| Formula | Space group | Theory | Remark | Result |
|---|---|---|---|---|
| hexagonal Y₂Zn₂Te | #187 | ML-r2SCAN+rVV10 | - | Drude plasma frequency 2.99 eV |
| NiAl(110)/HfN(001) stack | - | ML-r2SCAN+rVV10 | this method failed a lab check | work of separation 2.70 J m-2 |